# Values estimated by a neural network for known or invented materials

amorphous Ge13Sb27Si5Te47As8
functional: ML-r2SCAN+D3
remark: a learned potential made the glass
formation energy per atom (ΔE_f): 0.04 eV atom⁻¹

Na3O19Ta7 (space group P63/m, hexagonal)
functional: ML-HSE
optical permittivity ε_opt: 4.41

Sc2VTe4 (space group C2/m)
functional: ML-r²SCAN
shear modulus of elasticity: 30.4 GPa

In3Ru2Ti3Y8 (space group R3m, rhombohedral)
functional: ML-r²SCAN
shear modulus of elasticity: 34.6 GPa

Y3ScC3 (space group P4212), Y migration by the vacancy mechanism, charge: 3, path: the easiest
functional: ML-r2SCAN on a learned potential's paths
migration energy ΔE_m: 1.17 eV

Hf5Mn2Sn2N4 (space group P63/m)
functional: ML-GGA-PBEsol
shear modulus of elasticity: 90 GPa

Al2O3/La2O3-doped SiO2 glass (7.3 mol% Al2O3 and 5.6 mol% La2O3)
functional: ML-r²SCAN
remark: a learned potential made the glass
estimated bandgap with tail states: 4.47 eV

CsLaO6Ti2 (space group Pm-3m, cubic)
functional: ML-HSE
estimated VBM–CBM gap: 3.31 eV

Au3ScSr (space group Cmcm, orthorhombic)
functional: ML-r²SCAN
B_0: 74 GPa

I4/mmm MoSi2(001) on F-43m GaAs(110)
functional: ML-r2SCAN+rVV10
remark: this method failed a lab check
work of separation (WoS): 1.41 J/m^2

CaSmAlV2O7 (space group Pnma), (021) surface
functional: ML-r²SCAN
remark: 4f levels left out
valence band maximum below the vacuum level: 3.63 eV

Cu7Rh3 (space group C2/m, monoclinic)
functional: ML-r²SCAN
estimated VBM–CBM gap: 0.00 eV

In0.125Ga0.875As/GaP on InAs(001)
functional: ML-HSE06 with spin–orbit coupling
remark: this method failed a lab check
E_v(In0.125Ga0.875As) - E_v(GaP): 0.15 eV

In0.1875Al0.5Ga0.3125Sb–ZnTe heterointerface grown on InP(001)
functional: ML-HSE06 with spin–orbit coupling
remark: this method failed a lab check
E_c(ZnTe) - E_c(In0.1875Al0.5Ga0.3125Sb): 0.39 eV

Hf0.86B0.14O1.5N0.29 glass
functional: ML-r²SCAN
remark: a learned potential made the glass
static k value: 19.0

Cl10Se21SnY3 (space group P2/c, monoclinic), (010) surface plane
functional: an ML model of the study of adsorption in HSE06+D4 (starting from r2SCAN+rVV10's structures)
oxygen adsorption energy E_ads at the HSE06-D4 level: 2.07 eV

NaO3Ti (space group C2/m, monoclinic)
functional: ML-r²SCAN
shear modulus of elasticity: 38.1 GPa

Pd with Y in solid solution (800 K)
functional: ML-r²SCAN
Gibbs energy of GB segregation: -0.39 eV

CuAuS (space group Pbcm)
functional: ML-r²SCAN
effective hole mass: 0.80 mₑ

barium yttrium oxide (BaY2O4) (space group Pnma, orthorhombic)
functional: ML-r²SCAN
direction-averaged coefficient of linear thermal expansion (CLTE) at room temperature: 9.7 ×10⁻⁶ K⁻¹

Br2NbSe2 (space group P-1, triclinic), absolute temperature 300 K
functional: ML-r2SCAN+rVV10
isotope-pure lattice thermal conductivity (LTC): 3.7 W/(m K)

La2Si2H (space group R-3m)
functional: ML-r2SCAN+rVV10
estimated VBM–CBM gap: 0.00 eV

Ni2O5Zn (space group C2/m, monoclinic), (001) surface plane
functional: ML-r²SCAN
electron work function: 5.83 eV

Ca2PtSn (space group Pmmm)
functional: ML-HSE
estimated VBM–CBM gap: 0.00 eV